Machine-learning estimates, not calculations

{"compound": "Fm-3m calcium sulfide (100) covered by Pm-3m HfRu(111)", "method": "ML-predicted r²SCAN+rVV10", "remark": "this method failed a lab check: work of separation", "work of separation per unit area [J/m²]": 1.7}
{"compound": "Pnma strontium stannate (010) covered by I4/mmm Ba2ZrO4(001)", "method": "ML-predicted r²SCAN+rVV10", "work of separation per unit area [J/m²]": 2.8}
{"compound": "Pm-3m BaNbO3(110) covered by Fm-3m ThGe(100)", "method": "ML-predicted r²SCAN+rVV10", "work of separation per unit area [J/m²]": 1.7}
{"compound": "Fm-3m SnF3(110) covered by Pa-3 platinum diarsenide (110)", "method": "ML-predicted r²SCAN+rVV10", "work of separation per unit area [J/m²]": 0.6}
{"compound": "C222_1 Y3TaO7(110) covered by P6_3/mmc vanadium phosphide (10-10)", "method": "ML-predicted r²SCAN+rVV10", "remark": "this method failed a lab check: work of separation", "work of separation per unit area [J/m²]": 1.2}
{"compound": "Pnnm ruthenium diarsenide (010) covered by Pm-3m LiTl(110)", "method": "ML-predicted r²SCAN+rVV10", "remark": "this method failed a lab check: work of separation", "work of separation per unit area [J/m²]": 1.4}
{"compound": "I4_1/amd thorium tetrachloride (101) covered by P6_3/mmc magnesium(0001)", "method": "ML-predicted r²SCAN+rVV10", "remark": "this method failed a lab check: work of separation", "work of separation per unit area [J/m²]": 0.2}
{"compound": "Fddd TiGe2(111) on I4/mmm Na2HgO2(001)", "method": "ML-predicted r²SCAN+rVV10", "remark": "this method failed a lab check: work of separation", "work of separation per unit area [J/m²]": 0.4}
{"compound": "lanthanum(111)/platinum silicide (111) interface", "method": "ML-predicted r²SCAN+rVV10", "remark": "this method has passed no lab check, and failed one on pairs that react", "interface separation energy [J/m²]": 3.1}
{"compound": "P6_3/mmc Ti2AlN(0001) covered by Pm-3m PrCd(100)", "method": "ML-predicted r²SCAN+rVV10", "work of separation per unit area [J/m²]": 2.7}
{"compound": "P-3m1 Ge2As2Te5(0001) covered by Fm-3m aluminum(100)", "method": "ML-predicted r²SCAN+rVV10", "remark": "this method failed a lab check: work of separation", "work of separation per unit area [J/m²]": 0.7}
{"compound": "Cmcm zirconium digermanide (021) covered by Pm-3m VTc(110)", "method": "ML-predicted r²SCAN+rVV10", "work of separation per unit area [J/m²]": 3.5}